Source of all values: a machine-learned model estimating the named method's output, not calculations or measurements. Some random noise has been added.

According to surrogate r2SCAN+rVV10, the relaxed work of adhesion for Pd (001) in contact with C-terminated WC (0001) across an interface containing P impurities at 1.1e15 cm⁻² (remark: this method has passed no lab check, and failed one on pairs that react) equals 2.9 J/m^2.
In this work, the interfacial work of separation for a film of Pd (111) on Hf-terminated SrHfO3 (101) with an amount of Cl equivalent to 0.43 ML at the interface (remark: this method failed a lab check: a work of adhesion's change between two substrates) at the surrogate r2SCAN+rVV10 level is 0.84 J/m^2.
If you need the work of separation (relaxed separated slabs minus the joined interface, per unit area, with the impurity on its preferred side) for the Au (111)/Ti-terminated Ti2SC (0001) interface after the addition of B at 12.9 atoms per nm² (remark: not checked against measurements), surrogate r2SCAN gives 2.5 J/m^2.
With surrogate r2SCAN+rVV10, the relaxed work of separation (impurity left on the energetically preferred surface) for the interface between Ag (001) and Al-terminated Ti2AlC (0001) containing 1.0e15 atoms/cm² of N (remark: this method has passed no lab check, and failed one on pairs that react) is 2.3 J/m^2.
If you need the relaxed work of separation (cost per unit area of detaching the film, with the impurity on the more favourable face) for the RuAl (110)/VC (110) interface after the addition of Zr at 8.3 atoms per nm² (remark: this method has passed no lab check, and failed one on pairs that react), surrogate r2SCAN+rVV10 gives 3.93 J/m^2.
The table lists the surrogate r2SCAN impurity-modified work of separation for TiN (001) on corundum-type Al2O3 (0001) with H at 0.21 monolayer coverage between them (remark: not checked against measurements) as 0.08 J/m^2.
Here the relaxed work of separation (impurity left on the energetically preferred surface) for a film of Sn (100) on Ni2B (101) with an amount of S equivalent to 0.38 ML at the interface (remark: not checked against measurements) is given by surrogate r2SCAN as 0.6 J/m^2.
The surrogate r2SCAN+rVV10 functional places the relaxed interfacial work of separation for Ru (0001)/CaF2 (111) with B at a dose of 7.9e14 cm^-2 between film and substrate (remark: this method failed a lab check: a work of adhesion's change between two substrates) at 0.5 J/m^2.
For the Pd (001)/MgO (110) boundary decorated with 1.4e15 C atoms per square centimetre (remark: this method failed a lab check: a work of adhesion's change between two substrates), the relaxed work of separation (cost per unit area of detaching the film, with the impurity on the more favourable face) at the surrogate r2SCAN+rVV10 level of theory is 1.9 J/m^2.
We consider Au (001) bonded to WB (112) with F at a coverage of 0.78 ML in between (remark: this method has passed no lab check, and failed one on pairs that react), for which the surrogate r2SCAN+rVV10 work of separation (relaxed separated slabs minus the joined interface, per unit area, with the impurity on its preferred side) is 0.9 J/m^2.
